LaAl$_{0.75}$Sc$_{0.25}$O$_{3}$/BiAlO$_{3}$ interface on KTaO$_{3}$(001) / an ML model of a dielectric-dependent hybrid+SOC (remark: this method failed a lab check) / barrier height for holes going from LaAl$_{0.75}$Sc$_{0.25}$O$_{3}$ to BiAlO$_{3}$: -0.62 eV
Sr$_{0.5}$Pb$_{0.5}$GeO$_{3}$/BiGaO$_{3}$ interface on GdScO$_{3}$(001) / an ML model of a dielectric-dependent hybrid+SOC (remark: this method failed a lab check) / barrier height for holes going from Sr$_{0.5}$Pb$_{0.5}$GeO$_{3}$ to BiGaO$_{3}$: -0.22 eV
PbSnO$_{3}$/K$_{0.5}$Ag$_{0.5}$NbO$_{3}$ interface on PrScO$_{3}$(001) / an ML model of a dielectric-dependent hybrid+SOC (remark: this method failed a lab check) / barrier height for holes going from PbSnO$_{3}$ to K$_{0.5}$Ag$_{0.5}$NbO$_{3}$: 0.15 eV
SrHfO$_{3}$/KNbO$_{3}$ interface on Ba$_{0.5}$Pb$_{0.5}$HfO$_{3}$(001) / an ML model of a dielectric-dependent hybrid+SOC (remark: this method failed a lab check) / barrier height for holes going from SrHfO$_{3}$ to KNbO$_{3}$: -0.75 eV
SrHf$_{0.5}$Ge$_{0.5}$O$_{3}$/La$_{0.5}$Y$_{0.5}$ScO$_{3}$ interface on Sr$_{0.5}$Pb$_{0.5}$Ti$_{0.75}$Ge$_{0.25}$O$_{3}$(001) / an ML model of a dielectric-dependent hybrid+SOC (remark: this method failed a lab check) / barrier height for holes going from SrHf$_{0.5}$Ge$_{0.5}$O$_{3}$ to La$_{0.5}$Y$_{0.5}$ScO$_{3}$: -0.58 eV
β-AlGaO$_{3}$/β-(In$_{0.25}$Ga$_{0.75}$)$_{2}$O$_{3}$ interface on β-Al$_{0.25}$Ga$_{1.75}$O$_{3}$(001) / an ML model of a dielectric-dependent hybrid+SOC (remark: this method failed a lab check) / barrier height for holes going from β-AlGaO$_{3}$ to β-In$_{0.5}$Ga$_{1.5}$O$_{3}$: -0.27 eV
SrZr$_{0.25}$Sn$_{0.75}$O$_{3}$/AgTaO$_{3}$ interface on La$_{0.5}$Bi$_{0.5}$AlO$_{3}$(001) / an ML model of a dielectric-dependent hybrid+SOC (remark: this method failed a lab check) / barrier height for holes going from SrZr$_{0.25}$Sn$_{0.75}$O$_{3}$ to AgTaO$_{3}$: -1.34 eV
Ca0.5Pb0.5Zr0.25Ti0.75O3/SrSnO3 on KTaO3(001) / an ML model of a dielectric-dependent hybrid+SOC (remark: this method failed a lab check) / barrier height for holes going from Ca$_{0.5}$Pb$_{0.5}$Zr$_{0.25}$Ti$_{0.75}$O$_{3}$ to SrSnO$_{3}$: 1.94 eV
Sr$_{0.5}$Pb$_{0.5}$Zr$_{0.25}$Ti$_{0.75}$O$_{3}$/SrTiO$_{3}$ interface on BaGeO$_{3}$(001) / an ML model of a dielectric-dependent hybrid+SOC (remark: this method failed a lab check) / barrier height for holes going from Sr$_{0.5}$Pb$_{0.5}$Zr$_{0.25}$Ti$_{0.75}$O$_{3}$ to SrTiO$_{3}$: 0.76 eV
Ca$_{0.5}$Pb$_{0.5}$SnO$_{3}$/PbHf$_{0.5}$Sn$_{0.5}$O$_{3}$ interface on SrSnO$_{3}$(001) / an ML model of a dielectric-dependent hybrid+SOC (remark: this method failed a lab check) / barrier height for holes going from Ca$_{0.5}$Pb$_{0.5}$SnO$_{3}$ to PbHf$_{0.5}$Sn$_{0.5}$O$_{3}$: 0.03 eV
NaTaO$_{3}$/Ba$_{0.5}$Sr$_{0.5}$TiO$_{3}$ interface on Sr$_{0.5}$Pb$_{0.5}$SnO$_{3}$(001) / an ML model of a dielectric-dependent hybrid+SOC (remark: this method failed a lab check) / barrier height for holes going from NaTaO$_{3}$ to Ba$_{0.5}$Sr$_{0.5}$TiO$_{3}$: -0.35 eV
PbHf$_{0.5}$Ti$_{0.5}$O$_{3}$/Ba$_{0.5}$Sr$_{0.5}$HfO$_{3}$ interface on La$_{0.5}$Y$_{0.5}$Al$_{0.5}$Lu$_{0.5}$O$_{3}$(001) / an ML model of a dielectric-dependent hybrid+SOC (remark: this method failed a lab check) / barrier height for holes going from PbHf$_{0.5}$Ti$_{0.5}$O$_{3}$ to Ba$_{0.5}$Sr$_{0.5}$HfO$_{3}$: 1.33 eV
β-(In$_{0.125}$Ga$_{0.875}$)$_{2}$O$_{3}$/β-Al$_{0.5}$In$_{0.5}$GaO$_{3}$ interface on β-Al$_{0.25}$Ga$_{1.75}$O$_{3}$(001) / an ML model of a dielectric-dependent hybrid+SOC (remark: this method failed a lab check) / barrier height for holes going from β-In$_{0.25}$Ga$_{1.75}$O$_{3}$ to β-Al$_{0.5}$In$_{0.5}$GaO$_{3}$: -0.23 eV
β-(Al$_{0.625}$Ga$_{0.375}$)$_{2}$O$_{3}$/β-Al$_{0.75}$In$_{0.25}$GaO$_{3}$ interface on β-Ga$_{2}$O$_{3}$(001) / an ML model of a dielectric-dependent hybrid+SOC (remark: this method failed a lab check) / barrier height for holes going from β-Al$_{1.25}$Ga$_{0.75}$O$_{3}$ to β-Al$_{0.75}$In$_{0.25}$GaO$_{3}$: -0.15 eV
PbTiO3/KNbO3 on NdGaO3(001) / an ML model of a dielectric-dependent hybrid+SOC (remark: this method failed a lab check) / barrier height for holes going from PbTiO$_{3}$ to KNbO$_{3}$: 1.24 eV
YSc$_{0.25}$In$_{0.75}$O$_{3}$/PbTiO$_{3}$ interface on LaScO$_{3}$(001) / an ML model of a dielectric-dependent hybrid+SOC (remark: this method failed a lab check) / barrier height for holes going from YSc$_{0.25}$In$_{0.75}$O$_{3}$ to PbTiO$_{3}$: -1.08 eV
β-Al$_{0.75}$In$_{0.5}$Ga$_{0.75}$O$_{3}$/β-Al$_{0.75}$In$_{0.25}$GaO$_{3}$ interface on β-In$_{0.25}$Ga$_{1.75}$O$_{3}$($\bar{2}$01) / an ML model of a dielectric-dependent hybrid+SOC (remark: this method failed a lab check) / barrier height for holes going from β-Al$_{0.75}$In$_{0.5}$Ga$_{0.75}$O$_{3}$ to β-Al$_{0.75}$In$_{0.25}$GaO$_{3}$: 0.19 eV
SrZrO3/LaGa0.75Sc0.25O3 on GdScO3(001) / an ML model of a dielectric-dependent hybrid+SOC (remark: this method failed a lab check) / barrier height for holes going from SrZrO$_{3}$ to LaGa$_{0.75}$Sc$_{0.25}$O$_{3}$: -0.43 eV
AgNbO3/SrTiO3 on KTa0.5Nb0.5O3(001) / an ML model of a dielectric-dependent hybrid+SOC (remark: this method failed a lab check) / barrier height for holes going from AgNbO$_{3}$ to SrTiO$_{3}$: 0.49 eV
Sr$_{0.5}$Pb$_{0.5}$HfO$_{3}$/KTa$_{0.25}$Nb$_{0.75}$O$_{3}$ interface on LaAl$_{0.25}$Sc$_{0.75}$O$_{3}$(001) / an ML model of a dielectric-dependent hybrid+SOC (remark: this method failed a lab check) / barrier height for holes going from Sr$_{0.5}$Pb$_{0.5}$HfO$_{3}$ to KTa$_{0.25}$Nb$_{0.75}$O$_{3}$: 0.84 eV
CaSnO3/K0.5Na0.5SbO3 on K0.5Ag0.5TaO3(001) / an ML model of a dielectric-dependent hybrid+SOC (remark: this method failed a lab check) / barrier height for holes going from CaSnO$_{3}$ to K$_{0.5}$Na$_{0.5}$SbO$_{3}$: -0.21 eV
PbHf$_{0.5}$Sn$_{0.5}$O$_{3}$/PbHfO$_{3}$ interface on KTa$_{0.75}$Nb$_{0.25}$O$_{3}$(001) / an ML model of a dielectric-dependent hybrid+SOC (remark: this method failed a lab check) / barrier height for holes going from PbHf$_{0.5}$Sn$_{0.5}$O$_{3}$ to PbHfO$_{3}$: -0.11 eV
Ba$_{0.5}$Sr$_{0.5}$HfO$_{3}$/Sr$_{0.5}$Ca$_{0.5}$ZrO$_{3}$ interface on La$_{0.5}$Bi$_{0.5}$Al$_{0.25}$Sc$_{0.75}$O$_{3}$(001) / an ML model of a dielectric-dependent hybrid+SOC (remark: this method failed a lab check) / barrier height for holes going from Ba$_{0.5}$Sr$_{0.5}$HfO$_{3}$ to Sr$_{0.5}$Ca$_{0.5}$ZrO$_{3}$: 0.03 eV
AgTa0.75Nb0.25O3/LaGa0.25Sc0.75O3 on SrTiO3(001) / an ML model of a dielectric-dependent hybrid+SOC (remark: this method failed a lab check) / barrier height for holes going from AgTa$_{0.75}$Nb$_{0.25}$O$_{3}$ to LaGa$_{0.25}$Sc$_{0.75}$O$_{3}$: 0.75 eV